These calculated values have been blurred a little, so none is exact

Formula, Space group, System, Theory, Remark, Charge transition level (+4/0) below the conduction band minimum [eV]
α-Al2O3, R-3c, complex of N at a site normally held by O and the C-on-Al substitution at nearest-neighbour separation, approximate HSE06, C_Al–N_O(+4) has rearranged away from the named sites, 6.52